Rough figures, taken from calculations and perturbed at random.

The migration barrier in the (0 0 1) plane obtained with approximate r2SCAN meta-GGA for N_i diffusion in SiC (P6_3mc, 4H, q=0, unpaired electrons: 1) is 2.97 eV.
Going by approximate r2SCAN meta-GGA, the migration energy barrier along the [0 0 1] direction for F migration by the interstitial mechanism in GaN (P63mc, wurtzite, charge -1) should be about 1.63 eV.
For Ta migration by the interstitial mechanism in ZnS (F-43m, zinc-blende, charge +2, unpaired electrons: 3) (remark: If the spin changes on the way, to 1 unpaired electrons, the barrier in r2SCAN could be as low as 1.21 eV; If the spin changes on the way, to 1 unpaired electrons, the barrier in HSE06 could be as low as 1.48 eV), the energy barrier for three-dimensional migration expected from approximate HSE06 hybrid DFT is 1.30 eV.
When Al_i diffusion in ZnS (F-43m, zinc-blende, q=+3) (remark: In r2SCAN a form with the displaced host atom further from the guest, or the host further rearranged, lies up to 0.3 eV below the lowest compact form) is treated with approximate HSE06 hybrid DFT, the energy barrier for three-dimensional migration is about 2.14 eV.
Approximate r2SCAN meta-GGA predicts the migration energy barrier along the [0 0 1] direction for Fe_i diffusion in Al2O3 (R-3c, corundum, q=+2) (remark: At the highest saddle the closed shell isn't the lowest electronic state; If the spin changes on the way, to 4 unpaired electrons, the barrier in r2SCAN could be as low as 3.06 eV; If the spin changes on the way, to 4 unpaired electrons, the barrier in HSE06 could be as low as 2.54 eV; If the spin changes on the way, to 2 unpaired electrons, the barrier in r2SCAN in the smaller cell could be as low as 3.61 eV) to be about 4.95 eV.
Note that the approximate HSE06 hybrid DFT migration barrier in the (0 0 1) plane for Au_i diffusion in YOF (R-3m, rhombohedral, q=+1) is 2.15 eV.
The entry for La migration by the interstitial mechanism in LiTaO3 (R3c, rhombohedral, charge +3) records the approximate r2SCAN meta-GGA migration barrier in the (0 0 1) plane as about 5.02 eV.
For the energy barrier for three-dimensional migration for Sb_i diffusion in ZnSe (F-43m, zinc-blende, q=+3), the approximate r2SCAN meta-GGA value is about 0.25 eV.
In the case of P migration by the interstitial mechanism in GaAs (F-43m, zinc-blende, charge +1), the energy barrier for three-dimensional migration from approximate r2SCAN meta-GGA is about 0.94 eV.
According to approximate r2SCAN meta-GGA, the migration barrier in the (0 0 1) plane for F_i diffusion in SnO (P4/nmm, tetragonal, q=-1) equals about 0.0 eV.
Applied to N_i diffusion in SiC (P6_3mc, 4H, q=0, unpaired electrons: 1), approximate HSE06 hybrid DFT gives the migration barrier in the (0 0 1) plane as 2.04 eV.
In the approximate HSE06 hybrid DFT description of Hf_i diffusion in GeO2 (P4_2/mnm, rutile, q=+4) (remark: In r2SCAN a form with the displaced host atom further from the guest, or the host further rearranged, lies up to 0.7 eV below the lowest compact form), the migration energy barrier along the [0 0 1] direction is 2.00 eV.
Method: approximate r2SCAN meta-GGA; property: migration energy along at least the [0 0 1] direction; structure: Ru migration by the interstitial mechanism in ZrSiO4 (I41/amd, zircon-type, charge +1, unpaired electrons: 1) (remark: If the spin changes on the way, to 3 unpaired electrons, the barrier in r2SCAN could be as low as 1.00 eV; If the spin changes on the way, to 3 unpaired electrons, the barrier in HSE06 could be as low as 1.02 eV); value: 0.99 eV.
The approximate r2SCAN meta-GGA number for the energy barrier for three-dimensional migration of N_i diffusion in ZrO2 (P4_2/nmc, tetragonal, q=-3) (remark: With this defect the whole of the smaller supercell can distort from the tetragonal structure, and fall in r2SCAN by 1.6 eV; The lowest form's or the saddle's largest moves, in the smaller cell and then in HSE06, add up to over 0.8 Å, so HSE06's value is less sure) is about 1.48 eV.
The approximate HSE06 hybrid DFT number for the migration energy barrier along the [0 0 1] direction of Pd_i diffusion in GeO2 (P4_2/mnm, rutile, q=0) is about 0.92 eV.
